ML-r2SCAN gives Sm2AlGe6 [C2/m] an unscreened plasma frequency ωp from the r²SCAN functional of 2.98 eV.
ML-r²SCAN+rVV10 predicts that In2Ta3Te6 [P-6m2] has an ωp of 2.00 eV.
ML-r2SCAN gives TaNb2Mg [P4/mmm] an ωp of 4.82 eV.
ML-r2SCAN predicts that FeCoNi4 [P21/m] has an ωp of 6.04 eV.
ML-r2SCAN gives Sc3InP [Pm-3m] an ωp of 2.57 eV.
ML-r2SCAN predicts that Rb5Hg3F12 [P-62m] has an ωp of 0.49 eV.
ML-r2SCAN gives Ca9Pd3Rh2Au4 [P4/mmm] an ωp of 4.13 eV.
ML-r2SCAN predicts that La2Rh4CuGe3 [P-4m2] has an ωp of 3.39 eV.
ML-r2SCAN gives La14YZr [P4/mmm] an ωp of 2.81 eV.
ML-r2SCAN predicts that AlFe3Rh4 [Pmmm] has an ωp of 4.21 eV.
ML-r2SCAN gives TaNb4Sb4 [I4/m] an ωp of 2.62 eV.
ML-r2SCAN gives Ta3Nb4Co6 [R-3m] an ωp of 2.17 eV.
ML-r2SCAN gives Ca3MnAlNiSn2Rh5 [F-43m] an ωp of 3.45 eV.
ML-r2SCAN gives Ti8C5 [R-3m] an ωp of 1.97 eV.
ML-r2SCAN gives Sc3Rh2Al [P4/mmm] an ωp of 3.84 eV.
ML-r2SCAN predicts that Fe3NiSi2 [Fmm2] has an ωp of 2.86 eV.